Machine-learning estimates for known or invented materials (not first-principles results)

According to ML-r2SCAN, Li2BaPbO4 (I-42m, No. 121) has a predicted least direct gap with spin-orbit coupling of 2.3 eV.
At the ML-HSE06 level, Fr2CaSn2S4 (C2/m, No. 12) shows a predicted least direct gap with spin-orbit coupling of 1.6 eV.
At the ML-HSE06 level, CsInHf7O16 (P1, No. 1) shows a predicted least direct gap with spin-orbit coupling of 5.3 eV.
At the ML-HSE06 level, RbPt(HF2)F4 (C2) shows a predicted least direct gap with spin-orbit coupling of 4.4 eV.
At the ML-r2SCAN level, KBaAgSnSe4 (P-1) shows a predicted least direct gap with spin-orbit coupling of 1.5 eV.
At the ML-HSE06 level, AlP2 (P21/c, No. 14) shows a predicted least direct gap with spin-orbit coupling of 1.7 eV.
At the ML-HSE06 level, Be2SnSiN4 (I-4, No. 82) shows a predicted least direct gap with spin-orbit coupling of 4.0 eV.
At the ML-HSE06 level, C10H14MnO9 (P-1, No. 2) shows a predicted least direct gap with spin-orbit coupling of 3.9 eV.
At the ML-r2SCAN+rVV10 level, CaFeH26C24N6O14 (P-1) shows a predicted least direct gap with spin-orbit coupling of 0.9 eV.
According to ML-r2SCAN+rVV10, Cs2MoO5 (Fmm2) has a predicted least direct gap with spin-orbit coupling of 3.3 eV.
According to ML-r2SCAN+rVV10, GeS (Fddd, No. 70) has a predicted least direct gap with spin-orbit coupling of 0.7 eV.
At the ML-GW (G₀W₀@r2SCAN) level, Sr2MgGeTe2O2 (C2) shows a predicted least direct gap with spin-orbit coupling of 2.7 eV.
According to ML-r2SCAN+rVV10, Tl2Ag3Mo5As5S5 (Pm, No. 6) has a predicted least direct gap with spin-orbit coupling of 0.5 eV.
According to ML-HSE06, BiMn2AlS4 (I-42m, No. 121) has a predicted least direct gap with spin-orbit coupling of 1.6 eV.
According to ML-r2SCAN, BiIrS (R-3) has a predicted least direct gap with spin-orbit coupling of 0.9 eV.
According to ML-HSE06, K3GaPo2Te2Pb (P-1, No. 2) has a predicted least direct gap with spin-orbit coupling of 1.2 eV.
At the ML-r2SCAN+rVV10 level, K3IrCl6 (P21/c, No. 14) shows a predicted least direct gap with spin-orbit coupling of 2.3 eV.
At the ML-HSE06 level, CsLaCaTe3 (Cmcm, No. 63) shows a predicted least direct gap with spin-orbit coupling of 2.4 eV.
According to ML-HSE06, Rb2BaSr3I2O12 (P1, No. 1) has a predicted least direct gap with spin-orbit coupling of 4.4 eV.
According to ML-r2SCAN+rVV10, LaYH2I4 (P-6m2, No. 187) has a predicted least direct gap with spin-orbit coupling of 3.0 eV.
At the ML-HSE06 level, KHgAlF6 (Imma, No. 74) shows a predicted least direct gap with spin-orbit coupling of 4.6 eV.
According to ML-r2SCAN+rVV10, Tl2CeBr6 (R-3) has a predicted least direct gap with spin-orbit coupling of 1.2 eV.
According to ML-r2SCAN, Y4AlSbS9 (Aea2) has a predicted least direct gap with spin-orbit coupling of 2.7 eV.
At the ML-r2SCAN+rVV10 level, K3LaAc2Te6 (C2/m) shows a predicted least direct gap with spin-orbit coupling of 2.1 eV.
At the ML-r2SCAN level, Na2SnGe3O9 (P63/m, No. 176) shows a predicted least direct gap with spin-orbit coupling of 3.7 eV.
At the ML-r2SCAN+rVV10 level, Li2Pb3F8 (C2/m, No. 12) shows a predicted least direct gap with spin-orbit coupling of 4.3 eV.
According to ML-r2SCAN+rVV10, C6H8AgBrN2 (P-1, No. 2) has a predicted least direct gap with spin-orbit coupling of 3.0 eV.
At the ML-HSE06 level, CoSnTe (Pbca, No. 61) shows a predicted least direct gap with spin-orbit coupling of 0.7 eV.
According to ML-r2SCAN+rVV10, NaICl6 (C2/m, No. 12) has a predicted least direct gap with spin-orbit coupling of 2.3 eV.
At the ML-HSE06 level, NbHTeS (R3m, No. 160) shows a predicted least direct gap with spin-orbit coupling of 2.3 eV.
At the ML-r2SCAN+rVV10 level, CsInTe2 (I4/mcm, No. 140) shows a predicted least direct gap with spin-orbit coupling of 1.7 eV.
At the ML-HSE06 level, CsNaSeCl6 (P312) shows a predicted least direct gap with spin-orbit coupling of 3.7 eV.